Rough figures, taken from calculations and perturbed at random

low quartz (silica), germanium replacing silicon adjacent to a vacant silicon site by approximate HSE06 hybrid DFT (remark: Ge_Si–v_Si(-4) has rearranged away from the named sites; Ge_Si–v_Si(-4) may not be converged; Ge_Si–v_Si can rearrange into a lower defect; v_Si(-4) may not be converged) => binding energy (positive if they attract) (Ge_Si(0) + v_Si(-4) → Ge_Si–v_Si(-4)) 0.79 eV